Properties predicted by machine learning for known or invented materials (not simulated directly):

Sr0.5Ca0.5SnO3/SrSn0.5Ti0.5O3 on K0.5Na0.5TaO3(001) / an ML model of a dielectric-dependent hybrid + SOC (remark: this method failed a lab check) / conduction band lineup (second layer measured from the first layer): 0.93 eV
α-Al, dilute-limit P incorporation / ML-r2SCAN meta-GGA / E_sol relative to the pure solute element: 0.69 eV
Li4Cu3 (space group P6/mmm) / ML-r2SCAN meta-GGA / ΔE_f: 0.00 eV per atom
CaIn2Se4 (space group Fddd), Sn on In's site / ML-HSE06 hybrid DFT (remark: further charges may be stable) / trap level E_t − E_v (+1/0): 1.94 eV